Estimates, from a fitted model

Columns: ML-estimated Debye temperature [kelvins]; ML-estimated Young's modulus [GPa]
Tb3V2Sb3Mo9 | 314, 183
TaGeS2 | 274, 101
CsFe2O2 | 252, 62
TaTcRu | 316, 251
Sn2SeS2.9O0.1 | 211, 51
BaGe12Os4 | 316, 158
Sc6Pd7Co16 | 347, 169
PtSi1.6Sn0.4 | 300, 149
Re3Si7 | 554, 374
Bi2Se | 155, 48.5
GaHoSi4 | 387, 120
K3Fe2BiO6 | 309, 68
Tb2FeS4 | 292, 84
NaNi2As2 | 256, 64
Zr(TeS4)2 | 205, 33.1
Ba2CuTe0.59W0.41O6 | 354, 137